Estimated by a model fitted to DFT

wurtzite zinc(II) oxide (P63mc), carbon–carbon defect pair (C_O–C_Zn)
functional: surrogate HSE06
pair binding energy (C_O (q = -1) + C_Zn (q = +1) -> (C_O–C_Zn) (q = 0), positive if bound): 3.14 eV